Machine-learning estimates, not calculations

β-Ga2O3 in C2/m, interstitial Li next to interstitial Ni by surrogate HSE06 (remark: shallow levels aren't counted) → transition level above valence band (+2/+1) 2.85 eV
hafnon (HfSiO4), Mn–In defect pair (Mn_i–In_Si) by ML-estimated HSE06 (remark: shallow levels aren't counted) → transition level above valence band (-1/-2) 6.17 eV
monoclinic ZrO2, F–Ba defect pair (F_O–Ba_Zr) by surrogate HSE06 → binding energy (positive if they attract) (Ba_Zr(0) + F_O(+1) → Ba_Zr–F_O(+1)) 0.61 eV
MgO, C–N defect pair (C_i–N_O) by ML-predicted HSE06 → binding energy (positive if they attract) (N_O(-1) + C_i(-2) → N_O–C_i(-3)) -0.56 eV
4H-SiC in P63mc, B on Si's site next to interstitial F by surrogate HSE06 → binding energy (positive if they attract) (B_Si(-1) + F_i(+1) → B_Si–F_i(0)) 1.92 eV
CaF2 in Fm-3m, cubic, diffusion of interstitial Cr, fluorite-type, +2 charge state by ML-predicted r2SCAN → migration barrier 1.57 eV
TaC in Fm-3m, cubic, vacancy-mediated As diffusion on the Ta sublattice, rock-salt by ML-predicted r2SCAN → migration barrier 4.51 eV
m-HfO2, vacancy–Re defect pair (V_O–Re_Hf) by ML-estimated HSE06 (remark: shallow levels aren't counted) → transition level above valence band (+3/+2) 3.02 eV
GaN, F–C defect pair (F_N–C_N) by ML-predicted HSE06 (remark: shallow levels aren't counted) → transition level above valence band (+1/-1) 3.03 eV
β-Si3N4, Ca–C defect pair (Ca_Si–C_N) by estimated HSE06 (remark: shallow levels aren't counted) → transition level above valence band (+2/+1) 0.76 eV
sinoite (Si2N2O), Mn–Ga defect pair (Mn_Si–Ga_Si) by surrogate HSE06 (remark: shallow levels aren't counted) → transition level above valence band (-1/-2) 3.38 eV
zinc-blende ZnS in F-43m, Si on Zn's site next to Ti on Zn's site by estimated HSE06 (remark: shallow levels aren't counted) → transition level above valence band (+3/+2) 1.17 eV
α-quartz SiO2 in P3221, vacancy of O next to interstitial Fe by surrogate HSE06 → binding energy (positive if they attract) (v_O(0) + Fe_i(-1) → v_O–Fe_i(-1)) 1.2 eV
cubic Y2O3 in Ia-3, C on O's site next to Mg on Y's site by ML-predicted HSE06 → binding energy (positive if they attract) (C_O(0) + Mg_Y(-1) → C_O–Mg_Y(-1)) 0.59 eV
C in Fd-3m, cubic, P–Cl defect pair (P_C–Cl_C) by ML-HSE06 (remark: shallow levels aren't counted) → transition level above valence band (-1/-2) 4.74 eV
GaSb, diffusion of interstitial Ta, neutral by ML-r2SCAN → migration barrier 1.39 eV
ordered Hf0.5Zr0.5O2 in Pc, monoclinic, Zn–Mg defect pair (Zn_Hf–Mg_Hf), ordered alloy by ML-HSE06 → binding energy (positive if they attract) (Fermi level at mid-gap) -0.45 eV
rutile TiO2 in P4_2/mnm, tetragonal, Co–Te defect pair (Co_i–Te_O) by estimated HSE06 (remark: shallow levels aren't counted) → transition level above valence band (+2/+1) 2.36 eV
ordered Si0.5Ge0.5 in F-43m, cubic, diffusion of interstitial Cr, ordered zinc-blende, +2 charge state by surrogate r2SCAN → migration barrier 0.73 eV
InGaZnO4 in P2/m, monoclinic, Na–Re defect pair (Na_i–Re_Zn), ordered alloy by estimated HSE06 (remark: shallow levels aren't counted) → transition level above valence band (+3/+2) 2.26 eV
bixbyite In2O3 in Ia-3, cubic, vacancy–Be defect pair (V_In–Be_In) by surrogate HSE06 (remark: shallow levels aren't counted) → transition level above valence band (+2/+1) 0.58 eV
Si, defect pair of a vanadium interstitial defect and a monovacancy by surrogate HSE06 → binding energy (positive if they attract) (v_Si(-1) + vanadium_i(0) → v_Si–vanadium_i(-1)) 3.01 eV
GaAs, Nb–Li defect pair (Nb_Ga–Li_Ga) by ML-HSE06 → binding energy (positive if they attract) (Li_Ga(-2) + Nb_Ga(+1) → Li_Ga–Nb_Ga(-1)) 0.7 eV
ZnO, Na–Li defect pair (Na_i–Li_i) by estimated HSE06 → binding energy (positive if they attract) (Li_i(+1) + Na_i(+1) → Li_i–Na_i(+2)) -0.35 eV
GeO2 in P3_121, trigonal, diffusion of interstitial Co, α-quartz, +3 charge state by surrogate HSE06 → migration barrier 0.47 eV
InP, Y–Ga defect pair (Y_In–Ga_P) by ML-HSE06 → binding energy (positive if they attract) (Ga_P(+1) + Y_In(0) → Ga_P–Y_In(+1)) 0.22 eV
hexagonal BN, Cr–Sc defect pair (Cr_i–Sc_B) by estimated HSE06 → binding energy (positive if they attract) (Sc_B(0) + Cr_i(0) → Sc_B–Cr_i(0)) 1.7 eV
GaP, diffusion of interstitial S, neutral by surrogate HSE06 → migration barrier 1.1 eV
alpha-Al2O3, Mg–Be defect pair (Mg_Al–Be_Al) by ML-HSE06 → binding energy (positive if they attract) (between neutral defects) 0.88 eV
2H-MoS2 in P6_3/mmc, hexagonal, Be–W defect pair (Be_i–W_Mo) by ML-estimated HSE06 (remark: shallow levels aren't counted) → transition level below conduction band (+2/+1) 0.58 eV
Y3Al5O12 in Ia-3d, cubic, diffusion of interstitial Re, garnet, +2 charge state by surrogate HSE06 → migration barrier 1.39 eV
2H-WSe2 in P63/mmc, Ba on W's site next to interstitial Na by ML-estimated HSE06 → binding energy (positive if they attract) (between neutral defects) 1.56 eV